ML estimates (not first-principles results):

radium chromium molybdenum oxide Ra₃CrMoO₉ (space group Cm, no. 8) | ML-HSE06 | static dielectric constant 12
RbVO₂(SO₄) (space group P2₁2₁2₁, no. 19) | ML-HSE06 | static dielectric constant 9
RbErCdTe3 (space group Cmcm) | ML-r2SCAN and r2SCAN+rVV10 | static dielectric constant 12
lithium zinc gallium selenide LiZn₂GaSe₄ (space group I-4, no. 82) | ML-r2SCAN and r2SCAN+rVV10 | static dielectric constant 9
Ba₂Ca₂Sb₂O (space group I4/mmm, no. 139) | ML-r2SCAN and r2SCAN+rVV10 | static dielectric constant 19
Zn4TeS3 (space group I-4m2) | ML-r2SCAN | static dielectric constant 9
K₆Sr₄NbSbO₁₂ (space group Fddd, no. 70) | ML-PBE0 | static dielectric constant 14
RbSr₂(N₃)₅ (space group C222, no. 21) | ML-r2SCAN | static dielectric constant 7
indium protactinium nitride InPa₃N₆ (space group Cmc2₁, no. 36) | ML-r2SCANh | static dielectric constant 34
ScGeNbO₆ (space group Pna2₁, no. 33) | ML-r2SCAN | static dielectric constant 25
Zn₁₆SiAg₂Te₇S₁₂ (space group P4mm, no. 99) | ML-HSE06+D3 | static dielectric constant 9
Y₁₁Ag₇Br₂₉Cl₃ (space group P-1, no. 2) | ML-r2SCAN+rVV10 and HSE06 | static dielectric constant 8
InGaNi₂PbO₆ (space group P2₁, no. 4) | ML-r2SCAN+U and HSE06 | static dielectric constant 17
In₃Al₂P₃S₃ (space group P-1, no. 2) | ML-r2SCAN | static dielectric constant 10
ZnIn₂Te₂S₂ (space group C2, no. 5) | ML-r2SCAN | static dielectric constant 11
calcium chromium oxide Ca₂Cr₂O₇ (space group P-1, no. 2) | ML-r2SCAN+U and HSE06 | static dielectric constant 12